Surrogate-model predictions

4H-SiC (space group P63mc), Cl_C-Ni_C pair | ML-predicted HSE06 (remark: shallow levels aren't counted) | position of the +2/+1 level above the VBM: 1.24 eV
α-Al2O3, carbon replacing an oxygen atom beside arsenic replacing an aluminum atom | surrogate HSE06 | fixed-charge binding energy (q = +4): 0.36 eV
tetragonal ZrO2, Se_O–V_O pair carrying total charge 0 | ML-estimated r2SCAN | migration barrier: 2.97 eV
wurtzite AlN, interstitial N and a single Li atom replacing Al on neighbouring sites | ML-estimated HSE06 | binding energy (positive if they attract) (Li_Al(-2) + N_i(+1) → Li_Al–N_i(-1)): 2.4 eV
α-quartz SiO2 (space group P3221), Br substituting for O in the first coordination shell of C on the Si sublattice | ML-estimated HSE06 | pair binding energy (Br_O(+1) + C_Si(0) → Br_O–C_Si(+1)): 1.42 eV
monoclinic HfO2 (space group P21/c), nearest-neighbor pair of Si replacing a Hf atom and As substituting for O | estimated HSE06 | binding energy at E_F = mid-gap: 1.86 eV
wurtzite ZnO (space group P63mc), substitutional Ge on the Zn site adjacent to P on the O sublattice | surrogate HSE06 | binding energy (positive if they attract) (Fermi level at the conduction band's bottom): 1.58 eV
wurtzite GaN, Li on Ga's site next to a vacancy of Ga | ML-predicted HSE06 | reaction energy gain for Li_Ga(-2) + v_Ga(-2) → Li_Ga–v_Ga(-4): -1.28 eV